Ag(001) on Mo-ended MoB2(0001) (rhombohedral MoB2 structure) / ML-r2SCAN+rVV10 (remark: this method failed a lab check) / work of separation 3.03 J/m²
Ti4GeO10 (space group No. 88) / ML-HSE06 hybrid DFT / estimated band gap 3.91 eV
crystalline Ti3Ta/amorphous ZrO2 stack / ML-r2SCAN meta-GGA (remark: a learned potential made the glass; this method failed a lab check) / effective work function 3.61 eV
divanadium carbide (space group No. 136), neutral vacancy on the C sublattice (v_C), C-rich / ML-r2SCAN meta-GGA / formation energy 2.63 eV
Sc2Ni2Rh (space group No. 11) / ML-r2SCAN meta-GGA / estimated band gap 0.00 eV
LaZnBi3 (space group No. 57) / ML-r2SCAN+rVV10 / plasma frequency 3.90 eV
Zr3Pd/amorphous HfSiO4 stack / ML-r2SCAN meta-GGA (remark: a learned potential made the glass; this method failed a lab check) / effective work function 3.92 eV
monolayer PdS2 on ZrTe2 / ML-r2SCAN+rVV10 with HSE06 band edges (remark: this method failed a lab check) / electron barrier 0.99 eV
Na3Pd8Cd (space group No. 194) / ML-r2SCAN meta-GGA / formation energy -0.19 eV/atom
BaFPd4 (space group No. 216) / ML-r2SCAN meta-GGA / plasma frequency 2.99 eV
Cd5N2S2 (space group C2/m) / ML-HSE06 hybrid DFT / electronic permittivity 7.55
ZnGa2SiN4 (space group Pna21), (100) surface / ML-r2SCAN meta-GGA / ionization potential 5.64 eV
amorphous Fe70Y18Zr12 oxide / ML-r2SCAN+rVV10 (remark: a learned potential made the glass) / density 5.29 g/cm³
Rh2FeAu3 (space group No. 123) / ML-r2SCAN meta-GGA / shear modulus 48.0 GPa
Sr2(BrO3)(OH)3 (space group P-62m), H vacancy / ML-HSE06 hybrid DFT (remark: further charges may be stable) / transition level above valence band (0/-1) 2.25 eV
Na3AgO2 (space group No. 72), H in an interstitial position (H_i) / ML-DD-RSH-CAM (remark: further charges may be stable) / transition level above valence band (+1/0) 2.55 eV
RbY2Cu3S5 (space group No. 63), Y_i diffusion, ion charge: 1, path: the easiest / ML-HSE06 on a learned potential's paths / migration barrier 1.61 eV
1L-InSe in contact with Re(0001) / ML-r2SCAN+rVV10 with HSE06 band edges (remark: this method failed a lab check) / electron barrier 0.68 eV
amorphous B33.9Ti5.1O61 / ML-r2SCAN meta-GGA (remark: a learned potential made the glass) / static dielectric constant 4.69
zinc-blende aluminum nitride, substitutional Ir impurity at the Al site (Ir_Al) / ML-r2SCAN with HSE06 band edges (remark: further charges may be stable) / transition level above valence band (+1/0) 2.66 eV
In0.75Ga0.25As–In0.125Ga0.875As heterointerface on Ge(001) / ML-HSE06 with spin–orbit coupling (remark: this method failed a lab check) / hole barrier from the first layer into the second 0.22 eV
amorphous In14Se60Te26 / ML-r2SCAN+rVV10 (remark: a learned potential made the glass) / formation energy -0.12 eV/atom
amorphous Zr0.6Ti0.4O1.6/GaN heterojunction / ML-r2SCAN with hybrid band edges (remark: a learned potential made the glass; this method failed a lab check) / electron barrier 0.85 eV
monolayer TiS3 on Zr(0001) / ML-r2SCAN+rVV10 / unrelaxed work of separation 6.73 J/m²